Estimated by a model fitted to DFT

Calculations on an YbIn(111)/LuIr2(111) stack with ML-predicted r2SCAN+rVV10 yield an ideal work of separation of 3.35 J m-2.

Calculations on R-3c LaCuO3(01-12) on I4/mmm Ba2HfS4(001) with ML-predicted r2SCAN+rVV10 (remark: this method failed a lab check: work of separation) yield an ideal work of separation of 1.18 J m-2.

With ML-predicted r2SCAN+rVV10, we obtain for a Cr3C2(100)/MnPt(110) stack an ideal work of separation of 4.17 J m-2.

With ML-predicted r2SCAN+rVV10, we obtain for a Ta2C(01-11)/ScPt3(100) stack an ideal work of separation of 4.8 J m-2.

Calculations on Pd(111) on Re-ended ReB2(0001) (rhenium diboride structure) with ML-predicted r2SCAN+rVV10 (remark: this method has passed no lab check, and failed one on pairs that react) yield an ideal work of separation of 4.95 J m-2.

With ML-predicted r2SCAN+rVV10, we obtain for C2221 Y3TaO7(110) on R-3m RbHoS2(10-14) an ideal work of separation of 0.85 J m-2.

With ML-predicted r2SCAN+rVV10, we obtain for a CoSi2(111)/CoF2(100) stack (remark: this method failed a lab check: work of separation) an ideal work of separation of 0.74 J m-2.

Calculations on Pm-3m HoRh(100) on Im-3m Ir3Ge7(110) with ML-predicted r2SCAN+rVV10 yield an ideal work of separation of 3.65 J m-2.

Calculations on a Sr4P2O(001)/ZnSiN2(100) stack with ML-predicted r2SCAN+rVV10 yield an ideal work of separation of 1.96 J m-2.

With ML-predicted r2SCAN+rVV10, we obtain for Pmn21 Ag3PSe4(010) on P63/mmc BaAgP(0001) an ideal work of separation of 0.69 J m-2.

With ML-predicted r2SCAN+rVV10, we obtain for a ScB2(10-11)/MgAu(110) stack an ideal work of separation of 2.46 J m-2.

Calculations on a PdCoO2(01-15)/ScAl3(111) stack with ML-predicted r2SCAN+rVV10 yield an ideal work of separation of 3.69 J m-2.